Surrogate-model predictions

When a nearest-neighbor pair of a vacancy on the Al site and In on the Al site in wurtzite AlN is calculated with ML-estimated HSE06, the binding energy at E_F = the conduction band's bottom is 0.15 eV.